ML-RPBE gives the Sc4TiCo5(1 0 1) surface (P4/mmm) an adsorption energy of N by RPBE of -1.94 eV.